glassy Sb<sub>53</sub>S<sub>47</sub> / ML-r2SCAN+rVV10 (remark: a learned potential made the glass) / E<sub>form</sub> -0.11 eV/atom